# Machine-learning estimates for materials that may not exist (not calculations)

[ML-r²SCAN] Ga₂Np in No. 191: ħω_p (max) = 3.82 eV
[ML-r²SCAN] V7Au6 in R-3m: ħω_p (max) = 2.20 eV
[ML-r²SCAN] Cu₂HfOSi in No. 107: ħω_p (max) = 4.61 eV
[ML-r²SCAN] Pd₄Si₃Y in No. 166: ħω_p (max) = 5.39 eV
[ML-r²SCAN] Sr2Pt4AgFe3 in P-4m2: ħω_p (max) = 3.56 eV
[ML-r²SCAN] BaIrSi in No. 74: ħω_p (max) = 3.83 eV
[ML-r²SCAN] Ga₂PdY₂ in No. 127: ħω_p (max) = 4.26 eV
[ML-r²SCAN] Al₂Ga₂₈HgZn in No. 123: ħω_p (max) = 9.16 eV
[ML-r²SCAN] MoSi₃V₄ in No. 140: ħω_p (max) = 2.78 eV
[ML-r²SCAN] NiPd₄ in No. 12: ħω_p (max) = 5.74 eV
[ML-r²SCAN] HfPd₂ in No. 74: ħω_p (max) = 4.63 eV
[ML-r²SCAN] Mo₂Ni₉W in No. 123: ħω_p (max) = 3.94 eV